Estimates from a network trained on simulations for real and hypothetical materials (not calculations):

When an amorphous SiO2/HfO2 gate stack with 10.9×10¹⁴ cations/cm² in its TbO_x dipole layer is calculated with ML-r2SCAN (remark: a learned potential made the glass; this method failed a lab check; the HfO2 is largely crystalline), the threshold voltage shift ΔV_th is -0.41 V. We ran ML-r2SCAN on a-SiO2/(Ca,Sn)O_x/a-HfO2 (Ca:Sn = 75:25 in the interlayer) (remark: a learned potential made the glass; this method failed a lab check; the HfO2 is largely crystalline) and found that its threshold voltage shift ΔV_th is -0.69 V.